# Predictions of a model fitted to DFT for possibly hypothetical materials (not simulated directly)

With ML-HSE06 hybrid DFT, we obtain for chlorine replacing oxygen in Ca4Nb2O9 in P2_1/c (remark: further charges may be stable) a donor level (+/0) above E_v of 4.3 eV. With ML-HSE06 hybrid DFT, we obtain for an oxygen vacancy in RbInO2 in Cm (remark: further charges may be stable) a donor level (+/0) above E_v of 2.1 eV. Calculations on selenium replacing arsenic in AuGeAs in C2 with ML-r2SCAN with HSE06 band edges (remark: further charges may be stable) yield a donor level (+/0) above E_v of 0.4 eV. With ML-r2SCAN with HSE06 band edges, we obtain for boron replacing oxygen in Ba2TmNbO6 in Fm-3m (remark: further charges may be stable; 4f levels left out) a donor level (+/0) above E_v of 3.2 eV. Calculations on a native gadolinium interstitial in CoGd7N8 in Cm with ML-r2SCAN with HSE06 band edges (remark: further charges may be stable) yield a donor level (+/0) above E_v of 1.0 eV. Calculations on C on N's site in GaAl3N4 in Pmn21 with ML-HSE06 hybrid DFT (remark: further charges may be stable) yield a donor level (+/0) above E_v of 0.6 eV. With ML-r2SCAN with HSE06 band edges, we obtain for manganese replacing strontium in SrZnAsCl in P4/nmm (remark: further charges may be stable) a donor level (+/0) above E_v of 0.1 eV. With ML-r2SCAN+rVV10 with HSE06 band edges, we obtain for N on Se's site in GeSe2 in P21/c (remark: further charges may be stable) a donor level (+/0) above E_v of 0.5 eV. With ML-r2SCAN+rVV10 with HSE06 band edges, we obtain for tellurium replacing antimony in Al4SbAs3 in P-43m (remark: further charges may be stable) a donor level (+/0) above E_v of 1.4 eV. With ML-HSE06 hybrid DFT, we obtain for iridium replacing lanthanum in lanthanum oxide (La2O3) in Ia-3 (remark: further charges may be stable) a donor level (+/0) above E_v of 1.8 eV. With ML-r2SCAN+rVV10 with HSE06 band edges, we obtain for Se on Cd's site in Mg2CdSe3 in Cmc21 (remark: further charges may be stable) a donor level (+/0) above E_v of 0.8 eV. Calculations on an oxygen-on-zinc antisite defect in Zn2OS in P-4m2 with ML-DD-RSH-CAM (remark: further charges may be stable) yield a donor level (+/0) above E_v of 1.2 eV. Calculations on Br on Se's site in RbAgSe4 in P212121 with ML-r2SCAN+rVV10 with HSE06 band edges (remark: further charges may be stable) yield a donor level (+/0) above E_v of 0.6 eV. Calculations on a nitrogen-on-sulfur antisite defect in Ga5S3N3 in Pmm2 with ML-HSE06 hybrid DFT (remark: further charges may be stable) yield a donor level (+/0) above E_v of 0.2 eV. With ML-HSE06 hybrid DFT, we obtain for a native cadmium interstitial in Cd3BeS4 in I-42m (remark: further charges may be stable) a donor level (+/0) above E_v of 2.4 eV. With ML-DD-RSH-CAM, we obtain for an oxygen vacancy in strontium uranate (SrUO4) in Pbcm (remark: further charges may be stable) a donor level (+/0) above E_v of 4.0 eV. With ML-HSE06 hybrid DFT, we obtain for bromine replacing oxygen in strontium peroxide (SrO2) in C2/c (remark: further charges may be stable) a donor level (+/0) above E_v of 1.7 eV. With ML-HSE06 hybrid DFT, we obtain for a silicon vacancy in Ca2SnSiAs4 in I-4 (remark: further charges may be stable) a donor level (+/0) above E_v of 0.3 eV. With ML-DD-RSH-CAM, we obtain for a native yttrium interstitial in CsYCoS3 in Cmcm (remark: further charges may be stable) a donor level (+/0) above E_v of 3.1 eV. With ML-r2SCAN with HSE06 band edges, we obtain for a phosphorus-on-germanium antisite defect in CaGeP2 in I-42d (remark: further charges may be stable) a donor level (+/0) above E_v of 1.3 eV. With ML-r2SCAN with HSE06 band edges, we obtain for titanium replacing tantalum in BaTaF7 in P2_1/m (remark: further charges may be stable) a donor level (+/0) above E_v of 0.9 eV. Calculations on O vacancy in Ca3V2O8 in R-3m with ML-r2SCAN with HSE06 band edges (remark: further charges may be stable) yield a donor level (+/0) above E_v of 4.0 eV. With ML-r2SCAN with HSE06 band edges, we obtain for an arsenic vacancy in Ca2Ge2As3P in C2 (remark: further charges may be stable) a donor level (+/0) above E_v of 0.4 eV. Calculations on holmium replacing strontium in NASICON-type SrZr4(PO4)6 with ML-DD-RSH-CAM (remark: further charges may be stable; 4f levels left out) yield a donor level (+/0) above E_v of 7.0 eV.